Predictions of a model fitted to DFT for possibly hypothetical materials

Formula  Space group  Theory  Estimated energy gap [eV]
TlBa3Ti2Nb2O12  P-4m2  ML-r²SCAN  0.00
AcSrO4(OH)2  P-1  ML-r²SCAN  1.55